Machine-learning estimates, not calculations

Calculations on Be on Hf's site next to interstitial K in HfO2 (Pca21) with estimated HSE06 (remark: shallow levels aren't counted) yield a (+1/-1) level measured from the valence band maximum of 1.22 eV.

With ML-HSE06, we obtain for Au on Si's site next to interstitial Cu in 4H-SiC (remark: shallow levels aren't counted) a (-1/-2) level measured from the valence band maximum of 2.45 eV.

Calculations on interstitial Cu with interstitial Cu as its nearest neighbour in Si-I with surrogate HSE06 (remark: shallow levels aren't counted) yield a position of the +1/0 level above the VBM of 0.67 eV.

Calculations on the Cu_Ga-Li_i pair in wurtzite GaN (P63mc) with ML-HSE06 (remark: shallow levels aren't counted) yield a transition level above valence band (0/-1) of 1.06 eV.

Calculations on one Ti atom in place of a host Al atom directly beside a single Se atom replacing O in corundum (Al2O3) with ML-HSE06 (remark: shallow levels aren't counted) yield a E(0/-1) − E_VBM of 6.11 eV.